* triclinic Sn₂P₂O₇ (space group P-1, #2): ML-r2SCAN+U and HSE06 total (electronic + ionic) dielectric constant 12.0
* tetragonal Zr₄Ge₄Te₃Se (space group P4/nmm, #129), (101) surface: ML-RPBE RPBE adsorption energy of H -0.22 eV
* orthorhombic BiFe₃O₆ (space group P2₁2₁2₁, #19), (001) surface, from the bulk band edges: ML-hybrid DFT (HSE06) ionisation energy 6.51 eV
* rhombohedral Pt (space group R-3m, #166), dilute-limit Bi incorporation: ML-r2SCAN+rVV10 solution enthalpy referenced to the pure solute element 0.39 eV
* tetragonal Zn₂SnSiP₄ (space group I-4, #82), Sb substituting for Si (SbSi): an ML model of the study of a defect (r2SCAN, against HSE06's band edges, with one trapped carrier's self-interaction removed) (remark: further charges may be stable) defect formation energy E_f (E_F at midgap, most favorable chemical potentials) 1.18 eV
* orthorhombic CsSn₂I₅ (space group Cmmm, #65): ML-r2SCAN+rVV10 (remark: without LO-TO splitting) maximum zone-center phonon frequency (no LO-TO splitting) 125 cm⁻¹
* monolayer GaTe supported on TaN (100): ML-r2SCAN+rVV10 with HSE06 band edges (remark: this method failed a lab check) electron Schottky barrier 0.47 eV
* Fm-3m SrF2(110) on Pnma MoO3(100): ML-r2SCAN+rVV10 with HSE06 band edges valence band offset of SrF₂ with respect to MoO₃ 0.86 eV
* a-HfO₂ with a CaTl overlayer: ML-DFT (r2SCAN) (remark: a learned potential made the glass; this method failed a lab check) effective workfunction Φ_eff 3.29 eV
* Ni₃Sn₄ in contact with AlGaN₂ (0001): ML-DFT (r2SCAN) interfacial energy 1.58 J/m^2
* monoclinic As₁₂O₂₉(SeO₄) (space group C2, #5): ML-hybrid DFT (HSE06) estimated band-gap energy 3.35 eV
* Pt (100) (Fm-3m)/MgB₄ (001) (Pnma) interface: ML-r2SCAN+rVV10 with HSE06 band edges (remark: this method failed a lab check) electron Schottky barrier 0.99 eV
* monoclinic CsLiNpS₃ (space group C2/c, #15): ML-DFT (r2SCAN) (remark: without LO-TO splitting) maximum zone-center phonon frequency (no LO-TO splitting) 385 cm⁻¹
* monolayer GeS supported on ZrSiSe: ML-r2SCAN+rVV10 with HSE06 band edges (remark: this method failed a lab check) electron Schottky barrier 1.69 eV
* triclinic Ti₄H₆CdClBr₃O₃S (space group P-1, #2): ML-r2SCAN+rVV10 electron effective mass 8.1 m₀
* largely disordered PdTi on amorphous HfO2: ML-DFT (r2SCAN) (remark: a learned potential made the glass) unrelaxed work of adhesion 3.76 J/m^2